Approximate values from a learned model (not calculations):

At the ML-r2SCAN+U level, Cu3HfO6 in Cmmm shows a DOS(E_F) of 0.159 per eV per atom. At the ML-DFT-r2SCAN level, Cs2Tl3P in C2/c shows a DOS(E_F) of 0.329 per eV per atom. At the ML-DFT-r2SCAN level, LaPdAuAl in F-43m shows a DOS(E_F) of 0.578 per eV per atom. According to ML-DFT-r2SCAN, Y3Au2In2 in C2/m has a DOS(E_F) of 0.572 per eV per atom. According to ML-DFT-r2SCAN, TaZrB2 in R-3m has a DOS(E_F) of 0.326 per eV per atom. According to ML-DFT-r2SCAN, Pt2Nb3In3 in Pmmm has a DOS(E_F) of 0.536 per eV per atom. At the ML-DFT-r2SCAN level, MgMn3Sc2 in P4/mmm shows a DOS(E_F) of 0.708 per eV per atom. According to ML-DFT-r2SCAN, Sr2CaGa2 in C2/m has a DOS(E_F) of 0.692 per eV per atom.